crystal  symmetry  system  theory  remark  result
a-Nb19.5Zr10.5O69.9  -  -  ML-r²SCAN+rVV10  a learned potential made the glass  density 4.7 g/cm³
Al2CS  Pmc21  -  ML-DFT-r2SCAN  -  mean electron mass 0.4 electron masses
MgZn2Se3  Cc  Ga on Mg's site  ML-r²SCAN with HSE06 band edges  further charges may be stable  transition level above valence band (+1/0) 2.7 eV
TiLa4O8(100) slab  C2/m  -  ML-r²SCAN+U+rVV10  -  surface energy 1.0 J/m²